formula, space group, theory, maximum piezoelectric strain constant in shear [pC/N]
Eu2SnS4, P21, ML-r²SCAN and HSE06, 15.5